ML-DFT (r2SCAN) gives As₂Co₁₀Ga₈MnSb₂(120) (space group Pmc2₁) a work function Φ of 4.56 eV.
ML-DFT (r2SCAN) gives BiLiNa₃NbO₇ (space group P2/c) a high-frequency dielectric constant of 3.92.
ML-DFT (r2SCAN) gives NbN on ZnO(0001) an interfacial energy of -1.77 J/m².
ML-r2SCANh predicts that Cd₃O₄Sr (space group Cmmm) (remark: without LO-TO splitting) has a highest optical phonon frequency at Γ of 464 1/cm.